A fitted model's guesses for real and hypothetical materials (not calculations)

GaN covered by amorphous Lu0.8Ta0.2O1.24N0.31 | ML-r2SCAN with hybrid band edges (remark: a learned potential made the glass; this method failed a lab check) | ΔEc (Lu0.8Ta0.2O1.24N0.31 relative to GaN) 1.26 eV
amorphous Si14.7Ca12.2B8.1Al5.7O53.4N5.9 | ML-r2SCAN+rVV10 (remark: a learned potential made the glass) | density (d) 2.64 g cm⁻³
Mn2Nb5O9 (P4/mmm), point defect V(O)^{0}, O-rich | ML-r2SCAN meta-GGA | E_form 5.09 eV
Ba3SSe2(010) (Cc), from the bulk band edges | ML-HSE06 hybrid DFT | IP 4.88 eV
Au2Cr3O12 (P21/c), point defect V(O)^{0}, O-rich | ML-r2SCAN meta-GGA | E_form 1.29 eV
MgMn8O11 (Cmmm) | ML-r2SCAN+U and HSE06 | high-frequency dielectric constant 4.79
1L PtSe2 in contact with RhTe2 | ML-r2SCAN+rVV10 with HSE06 band edges (remark: this method failed a lab check) | barrier height ΦBn 0.83 eV
iridium triphosphide (IrP3) (Im-3), point defect Se(P) | ML-HSE06 hybrid DFT (remark: further charges may be stable) | (0/−) CTL above the VBM 0.17 eV
BaLa3Nd (Fm-3m) | ML-r2SCAN meta-GGA | bulk resistivity at room temperature 96 uOhm cm
Ag3PS4 (Pmn21), Ag and P on each other's sites, charge: 0 | ML-r2SCAN meta-GGA | defect formation energy E_form of a closely spaced antisite pair 3.24 eV
Ti5Ge3 on AlN(10-10) | ML-r2SCAN with HSE06 band edges (remark: this method failed a lab check) | barrier height ΦBn 2.44 eV
Sr3SnSeTe3 (R3m) | ML-r2SCAN meta-GGA | shear elastic modulus 21.1 GPa